Properties predicted by machine learning for known or invented materials (not first-principles results)

orthorhombic ZnInPS [I222], zinc antisite on the indium site (Zn_In) by an ML model of the study of a defect (r²SCAN+rVV10, against HSE06's band edges) (remark: further charges may be stable) -> formation energy of the defect with the Fermi level at mid-gap, under growth conditions that favour it 0.27 eV
SrMgPd2Ga2 [P-3m1] by ML-DFT (r2SCAN) -> ω_p 5.65 eV